According to ML-r²SCAN+rVV10, Al2Te3(01-12) surface (space group No. 167) has an E_surf of 0.33 J/m².
At the ML-r²SCAN+rVV10 level, monolayer α-In2Se3 (octahedral In down) supported on Sn(100) shows an unrelaxed work of adhesion of 0.46 J/m².
According to ML-r²SCAN+rVV10 with HSE06 band edges, monolayer HfS2 supported on Ir(100) (remark: this method failed a lab check) has a φ_Bn of 0.67 eV.
At the ML-PBEsol level, In3Sc5Zr (space group No. 193) shows an intrinsic resistivity at 300 K of 92 μΩ-cm.